Calculated results with some random noise added

wurtzite AlN, Sc–Si defect pair (Sc_Al–Si_Al) by approximate HSE06 => transition level above valence band (0/-1) 5.08 eV
beta-Ga₂O₃ [C2/m, monoclinic], C–Si defect pair (C_O–Si_Ga) by approximate HSE06 => transition level above valence band (0/-1) 3.56 eV
hafnium oxide (HfO₂) [Pca2₁, orthorhombic], F–vacancy defect pair (F_O–Va_O) by approximate HSE06 => transition level above valence band (+2/+1) 3.86 eV
HfZrO4 [Pc], Y on Zr's site next to a vacancy of O, an ordered alloy by approximate HSE06 => transition level above valence band (+1/0) 3.95 eV
4H-SiC [P6₃mc, hexagonal], Mg–O defect pair (Mg_Si–Oᵢ) by approximate HSE06 => transition level above valence band (+1/0) 0.36 eV
wurtzite GaN [P6₃mc, hexagonal], Li–F defect pair (Li_Ga–Fᵢ) by approximate HSE06 (remark: Li_Ga–F_i can rearrange into a lower defect) => transition level above valence band (-1/-2) 2.72 eV
c-In₂O₃, N–Si defect pair (N_O–Si_In) by approximate HSE06 (remark: the host may rearrange around N_O–Si_In(+2)) => transition level above valence band (+3/+2) 1.3 eV
BN [F4̄3m, cubic], C–C defect pair (C_B–C_N) by approximate HSE06 => transition level above valence band (+1/0) -0.29 eV
quartz (SiO₂) [P3₂21, trigonal], F–F defect pair (F_O–F_O) by approximate HSE06 => transition level above valence band (0/-2) 6.8 eV
β-Si₃N₄, Ti–vacancy defect pair (Ti_Si–Va_N) by approximate HSE06 => transition level above valence band (+3/+1) 0.3 eV
rock-salt MgO, B–Sc defect pair (B_Mg–Sc_Mg) by approximate HSE06 (remark: B_Mg–Sc_Mg(-2) has rearranged away from the named sites) => transition level above valence band (-1/-2) 6.66 eV